ML estimates (not first-principles results).

ML-DFT (r2SCAN) gives In2Cu5Te2Pt5 in Pmma a size of the spin polarisation at Fermi level of 2.2 %.
ML-r²SCAN with HSE06 band edges predicts that a missing lutetium atom in SrPr2Lu2O7 in P2_1 (in the growth limit that most favours this defect) (remark: further charges may be stable) has a formation energy with Fermi level at valence band top (charge -1) of 6.19 eV.
ML-r²SCAN+U shifted to the HSE06 gap gives MnMoF6 in P-1 a refractive index at long wavelengths of 1.62.
ML-r²SCAN+rVV10 gives diniobium carbide (01−11) covered by tin(100) (remark: this method failed a lab check) a contact angle of 0 degrees.
ML-DD-RSH-CAM predicts that As vacancy in In4Sb3AsSe4 in C2 (remark: further charges may be stable) has a transition level below conduction band (0/-1) of 0.29 eV.
ML-r²SCAN+U and HSE06 predicts that Mn3GeSe2F6 in C2 has a size of hydrostatic d of 1.54 pC/N.
ML-r²SCAN+U+rVV10 predicts that CoW2Cl10 in Cc has a hydrostatic bulk modulus of 17 GPa.
ML-DFT (r2SCAN) gives KAg6Si4 in P-6m2 a daylight through a 10 nm film of 35.5 %.